Estimated by a model fitted to DFT

Compound & Theory & Remark & W$_{sep}$ [J/m^2] \\
\hline
Al(111) coating on HfN(110) (rock salt type) & ML-r2SCAN+rVV10 & this method has passed no lab check, and failed one on pairs that react & 3.2 \\
KAs(001)/AlSb(110) interface & ML-r2SCAN+rVV10 & - & 0.4 \\
TiGe$_2$(001)/SnO$_2$(101) interface & ML-r2SCAN+rVV10 & this method failed a lab check: work of separation & 2.2 \\
PdAs$_2$(110)/NbP(001) interface & ML-r2SCAN+rVV10 & - & 3.2 \\
TaNi$_2$(001)/TiSi$_2$(010) (Fddd) interface & ML-r2SCAN+rVV10 & - & 4.2 \\
Ru(0001) coating on CoSi(001) (FeSi type) & ML-r2SCAN+rVV10 & this method has passed no lab check, and failed one on pairs that react & 4.4 \\
I-42m Cu2CdGeTe4(001) on F-43m LuNiSb(100) & ML-r2SCAN+rVV10 & - & 1.6 \\
YSF(10$\bar{1}$0)/SrHCl(001) interface & ML-r2SCAN+rVV10 & - & 0.2 \\
MgB$_2$(10$\bar{1}$1)/ScTaO$_4$(110) interface & ML-r2SCAN+rVV10 & this method failed a lab check: work of separation & 1.2 \\
HfTe$_5$(010)/PtSn(10$\bar{1}$1) interface & ML-r2SCAN+rVV10 & - & 1 \\
Na(110) on NiSi(011) (MnP structure) & ML-r2SCAN+rVV10 & this method has passed no lab check, and failed one on pairs that react & 1.6 \\
ThCl$_4$(001)/SrO(100) interface & ML-r2SCAN+rVV10 & - & 0.8 \\